ML estimates for materials that may not exist (not calculations)

Calculations on Fe5Ru3 (space group Cmmm, no. 65) with ML-r2SCAN yield a Pugh's ductility index (B/G) of 2.00.
Calculations on Ta3Ti2Ni4AgSn3 (space group P4/mmm, no. 123) with ML-r2SCAN yield a Pugh's ductility index (B/G) of 2.76.